Estimates, from a fitted model

Columns: ML-estimated band gap [eV]; ML-estimated Debye temperature Θ_D [K]
Fe0.42Si0.1Ti1.9S4 (space group C2/m) 0.18, 400
SrAg2Sn0.92Ge0.08S4 1.62, 199
ordered GdCl0.5Br0.5O 5.60, 268
Rb1.54Cu0.5Ti7.5O16 2.51, 518
In1.61Al0.39LiS3.5 2.96, 278
Zn2.07Mg0.93P2 1.60, 385
Mg2Si0.9Ge0.1 0.80, 565
Br12Cl9Cs6FeSn3 2.17, 123